Rough figures, taken from calculations and perturbed at random

approximate DFT-HSE06 run on Ga1 N1, (Be_Ga + Si_Ga) complex finished: pair binding energy (p-type limit, EF = Ev, positive means attraction) = 0.15 eV
approximate DFT-HSE06 run on monoclinic ZrO2 (space group P21/c), N on O's site next to a vacancy of O finished: pair binding energy (neutral pair from neutral constituents, positive means attraction) = 2.6 eV
approximate DFT-HSE06 run on α-Al2O3, (Ca_Al + Cu_i) complex finished: pair binding energy (Ca_Al^- + Cu_i^+ → (Ca_Al-Cu_i)^0, positive means attraction) = 0.54 eV
approximate DFT-HSE06 run on Al1 N1, (Mg_Al + Mg_Al) complex finished: pair binding energy (neutral pair from neutral constituents, positive means attraction) = 0.31 eV